trigonal Ta2Mn4O9 (space group P-3c1, no. 165) was studied in ML-DFT-r2SCAN, where its separation between the lowest conduction band and the next one of the same spin equals 0.10 eV.
Within ML-r2SCAN+U, Ca8SrNi3Si8O28 (space group P-4) is found to have a separation between the lowest conduction band and the next one of the same spin of 0.04 eV.
Within ML-r2SCAN+rVV10, rhombohedral C8H2Cu2O6 (space group R-3, no. 148) is found to have a separation between the lowest conduction band and the next one of the same spin of 0.01 eV.
Within ML-DFT-r2SCAN, monoclinic Rh2MnLi2O6 (space group C2/m, no. 12) is found to have a separation between the lowest conduction band and the next one of the same spin of 0.12 eV.
Within ML-DFT-r2SCAN, trigonal BiMoAlO6 (space group P-31c, no. 163) is found to have a separation between the lowest conduction band and the next one of the same spin of 0.28 eV.
Within ML-r2SCAN+U, Bi4MnPa3O12 (space group P1) is found to have a separation between the lowest conduction band and the next one of the same spin of 0.22 eV.
Within ML-r2SCAN+U, monoclinic Mn4Cs3P12Se36 (space group Cm, no. 8) is found to have a separation between the lowest conduction band and the next one of the same spin of 0.09 eV.
triclinic Zn2MnP2O8 (space group P-1, no. 2) was studied in ML-r2SCAN+U, where its separation between the lowest conduction band and the next one of the same spin equals 1.61 eV.
monoclinic Ni2SrF8 (space group C2, no. 5) was studied in ML-r2SCAN+U, where its separation between the lowest conduction band and the next one of the same spin equals 0.28 eV.
Within ML-r2SCAN+U, monoclinic RuNiCaO6 (space group C2, no. 5) is found to have a separation between the lowest conduction band and the next one of the same spin of 0.14 eV.
MnZrF6 (space group R-3) was studied in ML-r2SCAN+U+rVV10, where its separation between the lowest conduction band and the next one of the same spin equals 0.00 eV.
monoclinic NpPuBa2K2Cs4O12 (space group C2/m, no. 12) was studied in ML-DFT-r2SCAN, where its separation between the lowest conduction band and the next one of the same spin equals 0.02 eV.
monoclinic CdMnRb12Cl16 (space group P21, no. 4) was studied in ML-r2SCAN+U+rVV10, where its separation between the lowest conduction band and the next one of the same spin equals 0.49 eV.
Within ML-r2SCAN+rVV10, monoclinic Ce2LaNa3Se6 (space group C2/m, no. 12) is found to have a separation between the lowest conduction band and the next one of the same spin of 0.00 eV.
Within ML-r2SCAN+rVV10, K3CeAc2S6 (space group C2/m) is found to have a separation between the lowest conduction band and the next one of the same spin of 0.03 eV.
Within ML-r2SCAN+rVV10, Pb32H28Co3Cl6O10 (space group P-1) is found to have a separation between the lowest conduction band and the next one of the same spin of 0.19 eV.
Within ML-r2SCAN+U+rVV10, CsRb3Tl2Cr4Cl15 (space group P-1) is found to have a separation between the lowest conduction band and the next one of the same spin of 0.22 eV.
Within ML-r2SCAN+U, orthorhombic Mo4Sr3MgO12 (space group Cmmm, no. 65) is found to have a separation between the lowest conduction band and the next one of the same spin of 0.03 eV.
Within ML-r2SCAN+rVV10, trigonal Ce2HgBr6 (space group P-31m, no. 162) is found to have a separation between the lowest conduction band and the next one of the same spin of 0.01 eV.
Within ML-r2SCAN+U, trigonal Ce2CsBr6 (space group P-31m, no. 162) is found to have a separation between the lowest conduction band and the next one of the same spin of 0.08 eV.
triclinic C16H24Mn3N22O10 (space group P-1, no. 2) was studied in ML-r2SCAN+rVV10, where its separation between the lowest conduction band and the next one of the same spin equals 0.08 eV.
cubic FeSr2AsO6 (space group Fm-3m, no. 225) was studied in ML-r2SCAN+U, where its separation between the lowest conduction band and the next one of the same spin equals 0.07 eV.
trigonal UCaKBr6 (space group P-31c, no. 163) was studied in ML-r2SCAN+U, where its separation between the lowest conduction band and the next one of the same spin equals 0.00 eV.
tetragonal EuCaGe2N4 (space group I-4, no. 82) was studied in ML-DFT-r2SCAN, where its separation between the lowest conduction band and the next one of the same spin equals 0.72 eV.
Within ML-r2SCAN+rVV10, RbIrH2I8 (space group Iba2) is found to have a separation between the lowest conduction band and the next one of the same spin of 0.43 eV.
triclinic Ta2CrMg2O8 (space group P-1, no. 2) was studied in ML-r2SCAN+U, where its separation between the lowest conduction band and the next one of the same spin equals 0.13 eV.
tetragonal Bi2V5UO18 (space group P-42m, no. 111) was studied in ML-r2SCAN+U, where its separation between the lowest conduction band and the next one of the same spin equals 0.01 eV.
Within ML-r2SCAN+U, triclinic Fe7AlK8O16 (space group P-1, no. 2) is found to have a separation between the lowest conduction band and the next one of the same spin of 0.02 eV.
Within ML-r2SCAN+U, monoclinic AcFeKO5 (space group C2/c, no. 15) is found to have a separation between the lowest conduction band and the next one of the same spin of 0.09 eV.
Within ML-r2SCAN+rVV10, monoclinic Np3AgNa2Se6 (space group C2/m, no. 12) is found to have a separation between the lowest conduction band and the next one of the same spin of 0.14 eV.
orthorhombic Cr3O8 (space group Pnnm, no. 58) was studied in ML-r2SCAN+U, where its separation between the lowest conduction band and the next one of the same spin equals 0.01 eV.
Within ML-r2SCAN+rVV10, Cs3Rb2PuCl9 (space group P-3m1) is found to have a separation between the lowest conduction band and the next one of the same spin of 0.09 eV.